the SrTi₀.₅Hf₀.₅O₃/KSb₀.₇₅Ta₀.₂₅O₃ interface, strained to K₀.₅Ag₀.₅TaO₃ (001) was studied in an ML model of a dielectric-dependent hybrid + SOC (remark: this method failed a lab check), where its conduction band discontinuity ΔE_c (positive if higher in KTa₀.₂₅Sb₀.₇₅O₃) equals -2.15 eV.

Zn₂BeTe₃ (Cmc2₁) was studied in ML-hybrid DFT (HSE06), where its predicted band gap equals 2.81 eV.